## LaCo (Pm3̄m, no. 221), neutral missing Co atom (V_Co), Co-rich
ML-r²SCAN results
ΔE_f: -0.06 eV

## ThAu₂InAl (P4/nmm, no. 129), neutral missing Al atom (V_Al), Al-rich
ML-r²SCAN results
ΔE_f: 1.90 eV

## HfOs3 (P-6m2), neutral Hf vacancy, Hf-rich
ML-r²SCAN results
ΔE_f: 3.97 eV

## CrSbSe (P2₁/c, no. 14), neutral missing Sb atom (V_Sb), Sb-rich
ML-r2SCAN+rVV10 results
ΔE_f: 1.85 eV

## Zn₆Fe₇Ag₄O₁₆ (P4/n, no. 85), neutral missing O atom (V_O), O-rich
ML-r²SCAN results
ΔE_f: 3.35 eV

## Cu₂SO₄ (I4₁/amd, no. 141), neutral missing O atom (V_O), O-rich
ML-r²SCAN results
ΔE_f: 2.46 eV

## Li₄Mg₂P₂Se (P3̄m1, no. 164), neutral missing Se atom (V_Se), Se-rich
ML-r²SCAN results
ΔE_f: 5.04 eV

## CuCo₂Se₄ (Fd3̄m, no. 227), neutral missing Se atom (V_Se), Se-rich
ML-r²SCAN results
ΔE_f: 2.20 eV

## KZrVAs5 (Cmc21), neutral K vacancy, K-rich
ML-r²SCAN results
ΔE_f: 2.40 eV

## Y₆CuTe₉Se₂ (R3m, no. 160), neutral missing Y atom (V_Y), Y-rich
ML-r²SCAN results
ΔE_f: 6.03 eV

## AgHg2InSe4 (Pmn21), neutral Ag vacancy, Ag-rich
ML-r2SCAN+rVV10 results
ΔE_f: 0.86 eV

## MnPdGa (Pnma), neutral Pd vacancy, Pd-rich
ML-r²SCAN results
ΔE_f: 1.82 eV

## Ba₃PdGa₁₀O₂₀ (C2/m, no. 12), neutral missing O atom (V_O), O-rich
ML-r²SCAN results
ΔE_f: 2.63 eV

## InSnO₂F (P4mm, no. 99), neutral missing O atom (V_O), O-rich
ML-r²SCAN results
ΔE_f: 4.11 eV

## MgBe₄TiO₇ (P6₃mc, no. 186), neutral missing O atom (V_O), O-rich
ML-r²SCAN results
ΔE_f: 6.85 eV

## Ba₃Lu₂TcO₉ (P3̄m1, no. 164), neutral missing O atom (V_O), O-rich
ML-r²SCAN results
ΔE_f: 3.27 eV